ML-DFT (r2SCAN) gives the (111) surface of Ra2YNbO6 (Fm-3m) an IP of 3.05 eV.
ML-r²SCAN+rVV10 predicts that the Sr₂Ga₂GeO₇ (0 0 1) surface (P2₁, monoclinic) has an IP of 5.33 eV.